# Surrogate-model predictions for real and hypothetical materials (not simulated directly)

compound	space group	case	functional	remark	result
Ba₀.₅Sr₀.₅TiO₃/La₀.₅Y₀.₅ScO₃ heterojunction (substrate: PbSn₀.₅Ti₀.₅O₃(001))	-	-	an ML model of a dielectric-dependent hybrid with spin–orbit coupling	this method failed a lab check	barrier height for holes going from Ba₀.₅Sr₀.₅TiO₃ to La₀.₅Y₀.₅ScO₃ 0.35 eV
Mg2PdZn5	I4/mmm	(301) surface	ML-DFT (r2SCAN)	-	work function 4.22 eV
(011̄2)-oriented Ba₃IrBiS₆ surface	R3̄c, #167	from the bulk band edges	ML-hybrid DFT (HSE06)	-	IP 3.66 eV
GaAsSb (37.5% Sb)/InP heterojunction (substrate: InP(001))	-	-	ML-HSE06 with spin–orbit coupling	this method failed a lab check	barrier height for electrons going from GaAs₀.₆₂₅Sb₀.₃₇₅ to InP -0.04 eV